Estimated by a model fitted to DFT

## LiRhO₂(10-14) covered by CsAu(100)
surrogate r²SCAN+rVV10 results
work of separation: 0.76 J/m²

## Pt(111)/Zr-terminated SrZrO₃(101) stack
surrogate r²SCAN+rVV10 results
remark: this method failed a lab check: a work of adhesion's change between two substrates
work of separation: 1.43 J/m²

## P213 RhSi(100) on I4/mmm TiAl3(112)
surrogate r²SCAN+rVV10 results
work of separation: 2.87 J/m²

## Cmcm Pd3S(110) on Im-3m Mo(110)
surrogate r²SCAN+rVV10 results
work of separation: 3.93 J/m²

## Al(111) covered by Cu₂SnTe₃(101)
surrogate r²SCAN+rVV10 results
work of separation: 1.11 J/m²

## Mo₃B₂(110) covered by Mn₂Au(110)
surrogate r²SCAN+rVV10 results
work of separation: 3.93 J/m²

## TaRu(110) covered by Ta₂AlC(0001)
surrogate r²SCAN+rVV10 results
work of separation: 5.83 J/m²

## LaN(100) covered by Ca₂Ta₂O₇(100)
surrogate r²SCAN+rVV10 results
work of separation: 1.54 J/m²

## Im-3m Cs(100) on Pnnm PtO2(110)
surrogate r²SCAN+rVV10 results
remark: this method failed a lab check: work of separation
work of separation: 2.39 J/m²

## PdF₄(110) covered by GaSe(0001) (P6₃/mmc)
surrogate r²SCAN+rVV10 results
work of separation: 0.55 J/m²

## Bi(0001) on YVO4(110) (zircon structure)
surrogate r²SCAN+rVV10 results
remark: this method failed a lab check: a work of adhesion's change between two substrates
work of separation: 0.29 J/m²

## TmNiSb(100) covered by LaMg₂(100)
surrogate r²SCAN+rVV10 results
remark: this method failed a lab check: work of separation
work of separation: 2.19 J/m²

## Ti(10-10) covered by Pd₂Si(11-21)
surrogate r²SCAN+rVV10 results
work of separation: 4.18 J/m²

## P4132 Ta3Al2C(110) on P63/mmc Os(0001)
surrogate r²SCAN+rVV10 results
work of separation: 4.9 J/m²

## Fddd TiGe2(010) on Pmmn Cu3Al(021)
surrogate r²SCAN+rVV10 results
work of separation: 2.33 J/m²

## I-42d CuInTe2(103) on F-43m InAs(110)
surrogate r²SCAN+rVV10 results
work of separation: 0.67 J/m²